Neural-network predictions for known or invented materials (not simulated directly)

According to ML-r2SCAN meta-GGA, hexagonal GeMgNa<sub>2</sub> in P6<sub>3</sub>/mmc, hexagonal (calculated at 300 K) has a κ<sub>ph</sub> of 2.32 W m-1 K-1. At the ML-r2SCAN meta-GGA level, rhombohedral Br<sub>3</sub>O<sub>3</sub>S in R-3, rhombohedral (calculated at 300 K) shows a κ<sub>ph</sub> of 0.81 W m-1 K-1. According to ML-r2SCAN meta-GGA, orthorhombic AgLaS<sub>3</sub>Sr in Pnma, orthorhombic (calculated at 300 K) has a κ<sub>ph</sub> of 1.52 W m-1 K-1. According to ML-r2SCAN+rVV10, monoclinic In<sub>2</sub>S<sub>2</sub>Te<sub>3</sub> in C2/m, monoclinic (calculated at 300 K) has a κ<sub>ph</sub> of 2.35 W m-1 K-1.